Approximate values from a learned model for possibly hypothetical materials (not simulated directly)

Within ML-r2SCAN+rVV10, MgBe4Te5 [I-4] (temperature: 300) is found to have an isotropic average of the lattice thermal conductivity tensor at 300 K without isotopic disorder (phonon Boltzmann equation, r2SCAN meta-GGA) of 29 W m⁻¹ K⁻¹.
amorphous indium germanium gallium zinc oxide (In₀.₃₈Ge₀.₃₆Ga₀.₁₇Zn₀.₀₉O₁.₆₃₅) was studied in ML-r2SCAN+rVV10 (remark: a learned potential made the glass), where its elastic modulus equals 94 GPa.
Within an ML model of a dielectric-dependent hybrid + spin-orbit coupling, LaLuO3/KNbO3 on KNbO3(001) (remark: this method failed a lab check) is found to have a hole barrier from the first layer into the second layer of 0.3 eV.
GaSc3N4 [C2] was studied in ML-r2SCAN meta-GGA, where its αV/3 at 300 K equals 8 ppm/K.